According to ML-r2SCAN with HSE06 band edges, S on the Sb site in ruthenium diantimonide [Pnnm, No. 58] (in the growth limit that most favours this defect) (remark: further charges may be stable) has a defect formation energy E^f for a mid-gap Fermi level of 0.68 eV. According to ML-r2SCAN with HSE06 band edges, C on the N site in Ca$_2$Hf$_2$Ti$_3$N$_8$ [P23, No. 195] (in the growth limit that most favours this defect) (remark: further charges may be stable) has a defect formation energy E^f for a mid-gap Fermi level of 1.81 eV.